{"formula": "AgCuNbO4", "sg": "I-4, #82", "case": "at 300 K", "xc": "ML-r²SCAN", "percent of heat-carrying phonon scattering due to four-phonon processes": 20}
{"formula": "Ba4BiSbTe", "sg": "I212121, #24", "xc": "ML-r2SCAN+rVV10", "minimum lattice contribution to the thermal conductivity [W/mK]": 0.29}
{"formula": "BaLiFe2TeRhO12", "sg": "P1, #1", "xc": "ML-r2SCAN+U", "energy separation to the next valence band of the same spin [eV]": 0.09}
{"formula": "TiV2Mo", "sg": "Fm-3m, #225", "xc": "ML-r²SCAN", "resistivity–mean free path product (ρλ) [×10⁻¹⁶ Ω m²]": 7}